Estimates, from a fitted model

Columns: ML-estimated volume per atom [Å³/atom]; ML-estimated enthalpy of formation [eV/atom]; ML-estimated shear modulus [GPa]
Mo2SnO7 = 15.3, -1.9, 24.3
Co2LuIn = 16.8, -0.34, 51
Er4MgV2Ge4 = 20, -0.70, 59
NaMnB3C3O (P21/c) = 9.8, -0.69, 76
MgP2 (C2/c, no. 15) = 22, -0.53, 25.9
Os2BaN2O2 = 14.1, -1.0, 60
Co3Au = 12.7, 0.07, 64
BrC2H7N4O4S = 11.1, -0.39, 6.8
Ge3H9Sb = 15.2, 0.13, 6.6
KPrC2O6 = 13.2, -2.4, 27.2
DyLiGe2O6 = 12.3, -2.6, 51
Pd3BiBa4O12 = 14.7, -1.7, 41.9
Nd2CaO4 = 15.0, -3.6, 59
YInRh = 21, -0.74, 34.2
Yb2Na2B2TeS10 = 22, -1.1, 14.7
C3H6PO4I2S = 15.3, -0.60, 5.5
Li15Fe2I2N8O (P2_1, no. 4) = 12.4, -0.8, 30.9
Lu0.54Gd0.46B2Ru3 = 13.1, -0.47, 99
Bi2CaF8 = 14.0, -2.8, 28.4
Mn2Zr0.3Hf8.7Ge8 = 17.6, -0.70, 82
W2Re2O13 = 13.6, -1.8, 54
Nb2BaF12C5Br2O11 = 16.0, -2.1, 10.6
Mg0.98Zn0.02Lu2S4 = 23, -2.1, 26.9
V3Al4H3O15 = 10.6, -2.6, 57
TaSrH10S3O5 = 12.0, -1.2, 11.5
SnSc3 = 23, -0.59, 38.1
RbBa2As7 = 31, -0.71, 14.7
V7H9F3NO = 8.2, -1.0, 55
ScTa2RbO7 (P2_1/c, no. 14) = 14.9, -3.2, 54
Na3AuO = 19.3, -0.9, 20.8
Pd6Ga4Nd3 (C2/m, no. 12) = 18.7, -0.9, 30.4
Ce3Ge3Br2 = 26, -1.3, 30.0